Rough figures, taken from calculations and perturbed at random

Compound  Space group  Case  Theory  Remark  Result
2H-WSe$_2$  -  (Cl$_{\mathrm{Se}}$–Cl$_{\mathrm{Se}}$) defect complex  approximate HSE06 hybrid DFT  -  (0/-) CTL above the VBM 1.49 eV
ferroelectric orthorhombic HfO$_2$  -  Ti$_{\mathrm{Hf}}$ center  approximate HSE06 hybrid DFT  -  (+/0) CTL above the VBM 0.52 eV
ZnSe  -  (Li$_{\mathrm{Zn}}$–v$_{\mathrm{Se}}$) defect complex  approximate HSE06 hybrid DFT  -  (+/-) CTL above the VBM 1.52 eV
zinc-blende GaSb  F-43m  Ga on Sb's site next to Si on Sb's site  approximate HSE06 hybrid DFT  -  (-/2-) CTL above the VBM 0.54 eV
Si  -  (Bi$_{\mathrm{Si}}$–P$_{\mathrm{Si}}$) defect complex  approximate HSE06 hybrid DFT  -  (2+/+) CTL above the VBM 0.87 eV
wurtzite AlN  P63mc  Hf on Al's site next to Si on Al's site  approximate HSE06 hybrid DFT  -  (2+/+) CTL above the VBM 4.13 eV
3C-SiC  F$\bar{4}$3m  Be$_{\mathrm{Si}}$ center  approximate HSE06 hybrid DFT  -  (-/2-) CTL above the VBM 1.4 eV
h-BN  P63/mmc  Be on B's site next to Mg on B's site  approximate HSE06 hybrid DFT  Be_B–Mg_B(+2) can rearrange into a lower defect; the host may rearrange around Be_B–Mg_B(+1)  (2+/+) CTL above the VBM 0.26 eV
InGaZnO4  P2/m  Li on Zn's site next to interstitial F, an ordered alloy  approximate HSE06 hybrid DFT  Li_Zn–F_i can rearrange into a lower defect  (-/2-) CTL above the VBM 1.86 eV
GaP  -  (Mg$_{\mathrm{Ga}}$–v$_{\mathrm{P}}$) defect complex  approximate HSE06 hybrid DFT  -  (0/-) CTL above the VBM 1.03 eV
HfZrO4  Pc  La on Hf's site next to Sc on Hf's site, an ordered alloy  approximate HSE06 hybrid DFT  the host may rearrange around La_Hf–Sc_Hf(+2); the host may rearrange around La_Hf–Sc_Hf(+1)  (2+/+) CTL above the VBM 0.46 eV
HfSiO4  I41/amd  Si on Hf's site next to Y on Hf's site  approximate HSE06 hybrid DFT  the host may rearrange around Si_Hf–Y_Hf(+1)  (+/0) CTL above the VBM 0.83 eV
tetragonal ZrSiO$_4$  I4$_1$/amd  (P$_{\mathrm{Si}}$–Y$_{\mathrm{Zr}}$) defect complex  approximate HSE06 hybrid DFT  -  (0/2-) CTL above the VBM 5.46 eV
corundum (Al$_2$O$_3$)  -  (Ti$_{\mathrm{Al}}$–Zn$_{\mathrm{Al}}$) defect complex  approximate HSE06 hybrid DFT  -  (2+/+) CTL above the VBM 0.05 eV
rutile SnO2  P42/mnm  Ga on Sn's site next to a vacancy of O  approximate HSE06 hybrid DFT  -  (2+/+) CTL above the VBM -0.03 eV
β-Ga$_2$O$_3$  C2/m  (Ge$_{\mathrm{Ga}}$–Zn$_{\mathrm{Ga}}$) defect complex  approximate HSE06 hybrid DFT  -  (2+/+) CTL above the VBM 0.36 eV
quartz (SiO$_2$)  P3$_2$21  (S$_{\mathrm{O}}$–F$_{\mathrm{i}}$) defect complex  approximate HSE06 hybrid DFT  -  (+/0) CTL above the VBM 1.94 eV
GaAs  -  Ga$_{\mathrm{As}}$ center  approximate HSE06 hybrid DFT  -  (-/2-) CTL above the VBM 0.37 eV
cubic Y$_2$O$_3$  -  (Al$_{\mathrm{Y}}$–O$_{\mathrm{i}}$) defect complex  approximate HSE06 hybrid DFT  -  (0/2-) CTL above the VBM 1.88 eV
monoclinic ZrO2  P21/c  N on O's site next to Nb on Zr's site  approximate HSE06 hybrid DFT  -  (-/2-) CTL above the VBM 4.66 eV
wurtzite GaN  P63mc  C on Ga's site next to S on N's site  approximate HSE06 hybrid DFT  the host may rearrange around C_Ga–S_N(0)  (+/0) CTL above the VBM 2.77 eV